# Estimates from a network trained on simulations for possibly hypothetical materials (not first-principles results)

With ML-DFT (r2SCAN), we obtain for Al3 Ge2 Mn2 Si3 [Amm2] an α_V/3 at 300 K of 11.6 ppm/K.